Machine-learning estimates, not calculations

[ML-estimated HSE06] 4H-silicon carbide, Se-F pair (Se_C–F_C) (remark: shallow levels aren't counted): ε(2+/+) − E_v = 1.99 eV
[ML-HSE06] m-hafnia, Na-vacancy pair (Na_i–V_Hf) (remark: shallow levels aren't counted): ε(0/-) − E_v = 1.54 eV
[ML-predicted HSE06] ZrSiO4 [I41/amd], F on O's site next to Sr on Si's site (remark: shallow levels aren't counted): ε(3+/2+) − E_v = 0.08 eV
[ML-HSE06] alpha-aluminum oxide [R-3c], Ti-Sn pair (Ti_Al–Sn_Al) (remark: shallow levels aren't counted): ε(-/2-) − E_v = 6.77 eV
[estimated HSE06] cubic cerium dioxide, H-K pair (H_i–K_Ce) (remark: shallow levels aren't counted): ε(0/2-) − E_v = 1.12 eV
[ML-predicted HSE06] alpha-quartz silica [P3221], O-Be pair (O_i–Be_Si) (remark: shallow levels aren't counted): ε(-/2-) − E_v = 4.53 eV
[ML-predicted HSE06] monoclinic zirconium dioxide [P21/c], Li-C pair (Li_i–C_O) (remark: shallow levels aren't counted): ε(5+/+) − E_v = 2.72 eV
[estimated HSE06] tetragonal STO, vacancy-Li pair (V_Ti–Li_Sr) (remark: shallow levels aren't counted): ε(-/5-) − E_v = 1.32 eV